Surrogate-model predictions

Calculations on Ta on the Al site paired with a Al vacancy in the -2 charge state in Al2O3 (θ-phase) with ML-estimated HSE06 yield an activation energy for migration of 2.73 eV.
With surrogate r2SCAN, we obtain for the 0 state of S_Te + V_Te complex in CdTe (zinc-blende) a long-range migration barrier of 1.59 eV.
With ML-predicted r2SCAN, we obtain for Sb migration by the interstitial mechanism in GeO2 (space group P42/mnm) (rutile, charge +5) a migration enthalpy of 1.98 eV.
With surrogate HSE06, we obtain for Pd in interstitial configuration [+4] in SnO2 (rutile) a rate-limiting migration barrier of 1.36 eV.
With estimated r2SCAN, we obtain for the K_Mg–V_Mg complex with charge -3 in rock-salt MgO a migration barrier of 2.31 eV.
Calculations on vacancy-mediated Ni_Si (V_Si partner) in the +2 charge state in SiC (4H) with ML-predicted r2SCAN yield a migration energy of 4.96 eV.
Calculations on P(O) diffusing via V(O) in the -1 charge state in SiO2 (α-quartz) with ML-predicted r2SCAN yield a migration energy of 4.78 eV.
Calculations on Si_As + V_As complex in the -1 charge state in GaAs (zinc-blende) with ML-r2SCAN yield an activation energy for migration of 2.57 eV.
Calculations on interstitial Hf atoms [+2] in garnet Y3Al5O12 with estimated r2SCAN yield an energy barrier for diffusion (excluding formation) of 1.26 eV.
With estimated HSE06, we obtain for Ca_B–V_B pair in the 0 charge state in BAs (zinc-blende) a migration enthalpy of 3.95 eV.
Calculations on Br_O–V_O pair with charge +1 in Sc2O3 (space group Ia-3) (bixbyite) with estimated HSE06 yield a migration enthalpy of 3.1 eV.
Calculations on Cu_int, q = +1 in YF3 (space group Pnma) (orthorhombic) with surrogate r2SCAN yield a rate-limiting migration barrier of 1.08 eV.